SrZr gate electrode on a-HfO2
functional: ML-r2SCAN meta-GGA
remark: a learned potential made the glass; this method failed a lab check
effective workfunction Φ_eff: 3.2 eV

K2Ge4O9 (P6_3/m)
functional: ML-r2SCAN meta-GGA
high-frequency relative permittivity: 3.0